## YPt₂ in contact with F-terminated diamond(111)
ML-r²SCAN results
interface energy: -4.42 J/m²

## titanium disilicide in contact with aluminum arsenide (001)
ML-r²SCAN results
interface energy: 1.23 J/m²

## gadolinium diboride in contact with CdZnTe₂(001)
ML-r²SCAN results
interface energy: 0.10 J/m²

## NiBi₂ in contact with germanium(001)
ML-r²SCAN results
interface energy: 0.47 J/m²

## ScGa in contact with AlGaN₂(0001̄)
ML-r²SCAN results
interface energy: -0.17 J/m²

## Au₂Pb in contact with AlGaAs₂(001)
ML-r²SCAN results
interface energy: 0.49 J/m²

## HfGe in contact with SiGe(110)
ML-r²SCAN results
interface energy: 1.14 J/m²

## CoGa₃ in contact with H-terminated diamond(001)
ML-r²SCAN results
interface energy: 1.18 J/m²

## TaNi₂Ga in contact with F-terminated diamond(110)
ML-r²SCAN results
interface energy: -3.10 J/m²

## nickel diarsenide in contact with N-terminated diamond(001)
ML-r²SCAN results
interface energy: 3.83 J/m²

## strontium monogermanide in contact with cadmium telluride (001)
ML-r²SCAN results
interface energy: -0.99 J/m²

## LaPt₅ in contact with silicon(001)
ML-r²SCAN results
interface energy: -0.87 J/m²

## scandium monosilicide in contact with β-Ga₂O₃(2̄01)
ML-r²SCAN results
interface energy: -4.48 J/m²

## ZrOs in contact with aluminum phosphide (001)
ML-r²SCAN results
interface energy: 0.87 J/m²

## niobium digermanide in contact with InAlP₂(001)
ML-r²SCAN results
interface energy: 1.04 J/m²

## YIn in contact with InGaP₂(110)
ML-r²SCAN results
interface energy: -0.85 J/m²

## tantalum disilicide in contact with zinc oxide (101̄0)
ML-r²SCAN results
interface energy: 1.26 J/m²

## tantalum ditelluride in contact with indium arsenide (110)
ML-r²SCAN results
interface energy: 0.64 J/m²

## TaIr in contact with aluminum phosphide (001)
ML-r²SCAN results
interface energy: 1.14 J/m²

## Sc5Si3 on Si(111)
ML-r²SCAN results
interface energy: 0.72 J/m²

## pentamolybdenum trisilicide in contact with indium phosphide (001)
ML-r²SCAN results
interface energy: 1.14 J/m²

## Hf₅Ga₃ in contact with In₂AsP(001)
ML-r²SCAN results
interface energy: -0.42 J/m²

## palladium in contact with Ga₂AsSb(001)
ML-r²SCAN results
interface energy: -1.91 J/m²

## BeCu in contact with aluminum antimonide (001)
ML-r²SCAN results
interface energy: 1.26 J/m²

## Cr3Ge on c-BN(001)
ML-r²SCAN results
interface energy: 4.40 J/m²

## Y2C on In2AsP(110)
ML-r²SCAN results
interface energy: -2.06 J/m²

## YZn in contact with aluminum antimonide (001)
ML-r²SCAN results
interface energy: -0.51 J/m²

## TiSi2 on GaN(10-10)
ML-r²SCAN results
interface energy: 1.19 J/m²

## YIr2 on Ga2AsSb(110)
ML-r²SCAN results
interface energy: 0.38 J/m²

## dicopper antimonide in contact with gallium phosphide (001)
ML-r²SCAN results
interface energy: 0.75 J/m²

## MoRh₃ in contact with Ga₂AsP(001)
ML-r²SCAN results
interface energy: 0.48 J/m²

## Zr₂Ag in contact with aluminum nitride (0001̄)
ML-r²SCAN results
interface energy: 1.55 J/m²